Values estimated by a neural network for real and hypothetical materials (not first-principles results).

Q: What does ML-HSE06+D3 give for W3MoSe8 (tungsten molybdenum selenide) (P-6m2)?
A: The estimated band gap is 1.38 eV.